Surrogate-model predictions

formula  functional  remark  work of separation [J/m²]
Bi(01-12) on Ta2N(0001)  estimated r2SCAN+rVV10  -  2.93
VB(010) on LaMg2(110)  estimated r2SCAN+rVV10  -  2.91
Pt(110) on W2B(211)  estimated r2SCAN+rVV10  -  5.29
β-W(100) on SiO2(001) (I-42d)  estimated r2SCAN+rVV10  this method failed a lab check: work of separation  3
Pd3Sn(111) on AuSn4(001)  estimated r2SCAN+rVV10  -  2.03
LiO(11-20) on LaCrO3(100)  estimated r2SCAN+rVV10  -  2.08
I41md NbP(103) on Fm-3m Co(100)  estimated r2SCAN+rVV10  -  3.69
LaCd(111) on rhombohedral Al2O3(0001)  estimated r2SCAN+rVV10  this method failed a lab check: work of separation  2.04
R-3m Pt3Te4(0001) on R-3m Y2C(0001)  estimated r2SCAN+rVV10  -  2.16
Cr(100) on NbP(101)  estimated r2SCAN+rVV10  -  3.71
LaMg2(100) on SrPd2(100)  estimated r2SCAN+rVV10  -  2.47
SmRh(110) on RuSb2(010)  estimated r2SCAN+rVV10  this method failed a lab check: work of separation  2.1
Pd3Te2(110) on Mo2N(100)  estimated r2SCAN+rVV10  -  2.57
WN(10-10) on Ni2Si(101)  estimated r2SCAN+rVV10  -  1.86
YPd3(110) on Co2MnGa(100)  estimated r2SCAN+rVV10  -  3.96
TaSb2(10-1) on Ti3Al(10-10)  estimated r2SCAN+rVV10  -  2.84
P63/mmc Mg(0001) on F-43m GaSb(111)A  estimated r2SCAN+rVV10  this method failed a lab check: work of separation  0.95
Co2FeAl(111) on Ba3SnO(111)  estimated r2SCAN+rVV10  -  2.54
TiTc(111) on CaZn2P2(10-11)  estimated r2SCAN+rVV10  this method failed a lab check: work of separation  2.28
PmPo(100) on Ta(100)  estimated r2SCAN+rVV10  -  2.44
Mo(111) on In6S7(001)  estimated r2SCAN+rVV10  this method failed a lab check: work of separation  2.7
Nb5Si3(110) on Mo5Si3(110)  estimated r2SCAN+rVV10  -  5.68
TiH2(101) on Hf5Al3N(0001)  estimated r2SCAN+rVV10  -  2.69
P63/mmc Ti3SiC2(0001) on P63/mmc Zr2InN(0001)  estimated r2SCAN+rVV10  -  4.48